Surrogate-model predictions

orthorhombic Sr2Ta2O7(010) with a CrSi2-type NbGe2(10-10) overlayer by ML-r²SCAN+rVV10 (remark: this method failed a lab check: work of separation) -> work of separation 1.1 J/m²